Estimates from a network trained on simulations for known or invented materials.

SrCa3Se4(100) surface (Pm-3m), from the bulk band edges by ML-HSE06 → IP 5.05 eV
Sr3Au4Ga4(010) surface (Immm) by ML-r²SCAN → workfunction 3.50 eV
Ba2ZrMoO6 (Cm), O diffusion via vacancies, ion charge: 2, path: the easiest by ML-HSE06 on a learned potential's paths → migration energy barrier 1.04 eV
ZrIn3Rh2S7 (Pm-3m) by ML-r2SCAN+rVV10 → ħω_p 2.31 eV
amorphous Fe58Si22B20 by ML-r²SCAN (remark: a learned potential made the glass; the modulus is about 15% above a fully relaxed glass's) → Young's modulus 188 GPa
Ta3PtC(001) surface (Cmcm) by ML-r2SCAN+rVV10 → surface energy 3.06 J m-2
Zn3PtO5 (Pmn21) by ML-r2SCAN+rVV10 → effective mass (holes) 2.25 m0
CaTb5SnGe6Se14 (Cm) by ML-r2SCAN+rVV10 → ΔHf -1.24 eV per atom
CoAl(110) on ZnAl2O4(001) (spinel structure) by ML-r2SCAN+rVV10 (remark: this method failed a lab check) → work of separation W_sep 0.99 J m-2
Sc3GaS6 (Cmc21), substitutional Ca on the Ga site (Ca_Ga) by ML-r2SCAN with HSE06 band edges (remark: further charges may be stable) → (-/0) acceptor level above the valence band 0.34 eV
β-Al1.25In0.25Ga0.5O3/β-AlInxGa1−xO3 (x = 0.5) on β-Ga2O3(−201) by an ML model of a dielectric-dependent hybrid with spin–orbit coupling (remark: this method failed a lab check) → valence band offset Ev(β-Al1.25In0.25Ga0.5O3) − Ev(β-AlIn0.5Ga0.5O3) -0.37 eV
GaInP2 (I-42d), (001) surface, from the bulk band edges by ML-r²SCAN → IP 5.09 eV
amorphous Nb2O5/ZrO2/Ta2O5-doped HfO2 (6.6 mol% Nb2O5, 4.4 mol% ZrO2 and 3.3 mol% Ta2O5) by ML-r2SCAN+rVV10 (remark: a learned potential made the glass) → density (d) 8.62 g/cm^3
potassium tantalate/SrHfxSn1−xO3 (x = 0.25) on NaTaO3(001) by an ML model of a dielectric-dependent hybrid with spin–orbit coupling (remark: this method failed a lab check) → valence band offset Ev(KTaO3) − Ev(SrHf0.25Sn0.75O3) 0.32 eV
amorphous Ta2O5-SiO2-TiO2 (molar ratio 25.8:41.5:32.7) by ML-r²SCAN (remark: a learned potential made the glass) → static relative permittivity εr 12.5
IrY gate on amorphous hafnium silicate by ML-r²SCAN (remark: a learned potential made the glass) → work of separation W_sep without relaxation 2.10 J m-2
sodium(110)/tungsten dioxide (100) interface by ML-r2SCAN+rVV10 (remark: this method failed a lab check) → work of separation W_sep 1.41 J m-2
Ag₂GaAlTe₄ (I4̄, No. 82), thulium substitutional on silver by ML-r2SCAN+rVV10 with HSE06 band edges (remark: further charges may be stable; 4f levels left out) → (0/+) donor level above the valence band 1.34 eV
CdCaPdO3 (P21/c), pair of Ca_Cd and Cd_Ca antisite defects, charge: 0 by ML-r²SCAN → swap energy ΔE_swap for two nearby atoms 0.29 eV
SrMnSiO5 (P63/mmc) by ML-r2SCAN+U → me* 3.3 m0
amorphous Se64As26Ge10 by ML-r2SCAN with HSE06's shift (remark: a learned potential made the glass; this method failed a lab check) → estimated optical band gap (Tauc) 1.69 eV
Cs3Te4Pb3Se2 (C2/m) by ML-r2SCAN+rVV10 → estimated bandgap 0.00 eV
Tl4Cu2SbAsS8(310) surface (P-4) by ML-r²SCAN → surface energy 0.24 J m-2
amorphous S50Ge19Te16As9Ga6 by ML-r2SCAN+D3 (remark: a learned potential made the glass) → estimated E_gap (excl. tail states) 1.63 eV